A fitted model's guesses for materials that may not exist (not first-principles results)

1. Mn₅S₁₀Ta₂Te₁₀W₃ in R3m: ML-r2SCAN+rVV10 dip reflectivity R_dip 33 %
2. Pd₂PtZn₉ in P-1: ML-r2SCAN net magnetic moment μ 0.00 μ_B/atom
3. Cr₁₅Ge₄Mo₅Si₈ in Fmmm: ML-r2SCAN degree of spin polarization of the current -8 %
4. Ce₂₃SbY₆ in Fm-3m: ML-r2SCAN interband ε2 at 1 eV 59